Surrogate-model predictions

alpha-GaN, Zn_Ga substitution next to interstitial Co by estimated HSE06 (remark: shallow levels aren't counted) => +2/+1 thermodynamic level below the CBM 2.67 eV
diamond, first-neighbour pair formed by I occupying one C site and a vacant C site by surrogate HSE06 (remark: shallow levels aren't counted) => ε(+2/+1) measured down from the conduction band edge 4.57 eV
cubic ZnSe, nearest-neighbor pair of Si at a Zn site and a Li_Zn substitution by estimated HSE06 (remark: shallow levels aren't counted) => transition level below conduction band (+1/-1) 0.06 eV
monoclinic HfO2, Sn on Hf's site next to interstitial N by ML-estimated HSE06 (remark: shallow levels aren't counted) => transition level below conduction band (+3/+2) 4.5 eV
alpha-quartz GeO2 in P3121, C_O substitutional defect adjacent to B occupying one Ge site by estimated HSE06 (remark: shallow levels aren't counted) => CBM-referenced depth of ε(+4/+3) 4.9 eV
hafnon (HfSiO4), P occupying one O site in the first coordination shell of a single F atom replacing O by ML-estimated HSE06 (remark: shallow levels aren't counted) => ε(+6/+4) measured down from the conduction band edge 6.02 eV
rhombohedral LaAlO3, Ba on the Al sublattice and Re at a site normally held by Al on neighbouring sites by surrogate HSE06 (remark: shallow levels aren't counted) => distance of the +3/+2 level below the conduction band 3.24 eV
monoclinic ZrO2, interstitial Ni atom as a nearest neighbour of a single F interstitial by surrogate HSE06 (remark: shallow levels aren't counted) => transition level below conduction band (+3/+2) 4.56 eV
bixbyite Sc2O3, nearest-neighbor pair of an extra, interstitial Li atom and N at an O site by surrogate HSE06 (remark: shallow levels aren't counted) => +2/+1 thermodynamic level below the CBM 4.07 eV
bixbyite In2O3 in Ia-3, one Mo atom in place of a host In atom with Cr at an interstitial site as its nearest neighbour by ML-estimated HSE06 (remark: shallow levels aren't counted) => energy of the +4/+3 transition below the conduction band bottom 1.57 eV
diamond-cubic Ge in Fd-3m, complex of interstitial F and the B_Ge substitutional defect at nearest-neighbour separation by estimated HSE06 (remark: shallow levels aren't counted) => ε(0/-2) measured down from the conduction band edge 0.17 eV
silicon, Au on Si's site next to interstitial Co by estimated HSE06 (remark: shallow levels aren't counted) => E_C − ε(0/-1) 0.38 eV
α-quartz SiO2, Fe occupying one Si site and one Cu atom in an interstitial position on neighbouring sites by surrogate HSE06 (remark: shallow levels aren't counted) => 0/-2 thermodynamic level below the CBM 1.04 eV
bulk 2H-WSe2, Lu_W substitution next to Ti replacing a W atom by ML-estimated HSE06 (remark: shallow levels aren't counted) => CBM-referenced depth of ε(+1/0) 1.38 eV
w-AlN, Cl_N-Ti_Al complex by surrogate HSE06 (remark: shallow levels aren't counted) => energy of the +3/+2 transition below the conduction band bottom 3.66 eV
rutile SnO2, interstitial Cr beside substitutional Nb on the Sn sublattice by ML-predicted HSE06 (remark: shallow levels aren't counted) => distance of the +2/+1 level below the conduction band 0.71 eV